Zn5TeS4(211) surface (I-4, #82)
functional: ML-r²SCAN
surface energy: 0.6 J/m2

Co4Ge5Si (C2/m)
functional: ML-r²SCAN
formation energy: -0.1 eV/atom

Au5La6Si (Immm, #71)
functional: ML-r²SCAN
predicted band gap: 0.0 eV

amorphous In41Si39Sn20 oxide
functional: ML-r2SCAN+rVV10
remark: a learned potential made the glass
formation energy: -2.2 eV/atom

Ag2SO4 (001)/rhombohedral MoS2 (0001)
functional: ML-r2SCAN+rVV10
remark: this method failed a lab check
work of separation: 0.4 J/m²

AuGa–Al2O3 interface
functional: ML-r²SCAN
remark: a learned potential made the glass; this method failed a lab check
effective work function: 4.2 eV

La3Pt4Ga4 (Immm)
functional: ML-r2SCAN, quasi-harmonic to first order
mean linear thermal expansion at 300 K by r2SCAN: 12 10⁻⁶/K

spinel Ti3N4
functional: ML-r2SCANh
formation energy: -1.6 eV/atom

Cd3Al2Te6 (R3)
functional: ML-r²SCAN
mean lattice thermal conductivity with one isotope of each element at 300 K by the Boltzmann equation in r2SCAN: 2.1 W/(m K)

BiAs3PRh3F32 (Fmmm, #69)
functional: ML-r2SCAN+rVV10
hole mass: 26 m_e

NbOI3 (C2/m)
functional: ML-r2SCAN+rVV10
predicted band gap: 1.0 eV

Rh (Fm-3m, #225), dilute Co impurity
functional: ML-r²SCAN
heat of solution from its element: 0.2 eV

Sr3As4 (110)/MgCl2 (0001)
functional: ML-r2SCAN+rVV10
remark: this method failed a lab check
work of separation: 0.2 J/m²

Cu5Zr (Cmmm, #65)
functional: ML-r²SCAN
formation energy: -0.1 eV/atom

Ta2VSe2Te4 (R3m)
functional: ML-GGA-PBEsol
resistivity at 300 K: 159 μΩ cm

TeThSnO6 (P42nm, #102), temp. 300 K
functional: ML-r2SCAN+U
isotopically pure lattice thermal conductivity: 5 W/(m K)

Hf0.8P0.2O2.1 in contact with 4H-SiC
functional: ML-r2SCAN with hybrid band edges
remark: a learned potential made the glass; this method failed a lab check
electron barrier: 1.5 eV

Zr15WO6N18 (R3), neutral N vacancy, N-rich
functional: ML-r²SCAN
formation energy: 2.1 eV

CuZn (110) in contact with β-NaFeO2-structured LiGaO2 (100)
functional: ML-r2SCAN+rVV10 with HSE06 band edges
electron barrier: 1.8 eV

Mo2S (P4/nmm, #129)
functional: ML-optB86b-vdW
predicted band gap: 0.0 eV

amorphous Hf0.64Ba0.19Si0.17O1.81
functional: ML-r2SCAN+rVV10
remark: a learned potential made the glass
density: 7.2 g/cm³

Co2SrP4 (Fddd, #70)
functional: ML-r²SCAN
mean linear thermal expansion at 300 K: 10 ppm/K

AgZrTa (P-62m), (10-10) surface
functional: ML-r²SCAN
work function: 4.0 eV

NbZr3S8 (R-3m, #166)
functional: ML-r2SCAN+rVV10
bulk modulus: 38 GPa